Surrogate-model predictions

{"formula": "diamond cubic Si", "case": "(Pd_Si + Ge_Si) complex", "xc": "ML-HSE06", "binding energy E_b (isolated defects minus complex) for Fermi level at the valence band maximum [eV]": 0.04}
{"formula": "baddeleyite-type HfO2", "case": "(Si_Hf + Br_O) complex", "xc": "estimated HSE06", "binding energy E_b (isolated defects minus complex) for Br_O• + Si_Hf′′ -> (Br_O–Si_Hf)′ [eV]": 1.66}
{"formula": "zincite (ZnO)", "case": "(Cu_i + Co_i) complex", "xc": "surrogate HSE06", "remark": "shallow levels aren't counted", "(3+/4+) transition level below the conduction band [eV]": 2.16}
{"formula": "anatase (TiO2)", "case": "(N_i + Ta_Ti) complex", "xc": "ML-predicted HSE06", "binding energy E_b (isolated defects minus complex) for Ta_Ti• + N_i× -> (Ta_Ti–N_i)• [eV]": 0.01}
{"formula": "wurtzite GaN", "sg": "P63mc, no. 186", "case": "interstitial hydrogen (H_i) diffusion, q=-1", "xc": "ML-HSE06", "migration barrier [eV]": 1.71}
{"formula": "wurtzite BeO", "case": "(Te_O + Hf_Be) complex", "xc": "surrogate HSE06", "remark": "shallow levels aren't counted", "(4−/2−) transition level above the valence band [eV]": 9.33}
{"formula": "monoclinic ZrO2", "case": "(Zr_O + Te_O) complex", "xc": "ML-estimated HSE06", "remark": "shallow levels aren't counted", "(0/+) donor level below the conduction band [eV]": 1.4}
{"formula": "zinc-blende AlAs", "sg": "F-43m, no. 216", "case": "interstitial ruthenium (Ru_i) diffusion, q=+1", "xc": "surrogate r²SCAN", "migration barrier [eV]": 1}
{"formula": "diamond-cubic C", "sg": "Fd-3m, no. 227", "case": "diffusion of the F_C-V_C complex, q=0", "xc": "ML-r²SCAN", "migration barrier [eV]": 5.51}
{"formula": "alpha-SnO", "case": "(Co_i + Mg_Sn) complex", "xc": "ML-HSE06", "binding energy E_b (isolated defects minus complex) for Fermi level in the middle of the gap [eV]": 1.28}
{"formula": "zircon-type ZrSiO4", "sg": "I41/amd, no. 141", "case": "interstitial iron (Fe_i) diffusion, q=+1", "xc": "ML-r²SCAN", "migration barrier [eV]": 0.41}
{"formula": "wurtzite AlN", "case": "(Co_i + O_N) complex", "xc": "estimated HSE06", "binding energy E_b (isolated defects minus complex) for neutral defects [eV]": 1.6}
{"formula": "3C-SiC", "sg": "F-43m, no. 216", "case": "diffusion of the Ti_C-V_C complex, q=0", "xc": "surrogate r²SCAN", "migration barrier [eV]": 5.6}
{"formula": "tetragonal SrTiO3", "sg": "I4/mcm, no. 140", "case": "interstitial copper (Cu_i) diffusion, q=+3", "xc": "estimated HSE06", "migration barrier [eV]": 1.77}
{"formula": "rock-salt MgO", "case": "(V_Mg + Hf_Mg) complex", "xc": "estimated HSE06", "binding energy E_b (isolated defects minus complex) for Hf_Mg•• + V_Mg′′ -> (Hf_Mg–V_Mg)× [eV]": 1.96}
{"formula": "zinc-blende GaAs", "case": "(Zn_Ga + W_Ga) complex", "xc": "ML-HSE06", "remark": "shallow levels aren't counted", "(+/2+) double donor level above the valence band [eV]": 0.42}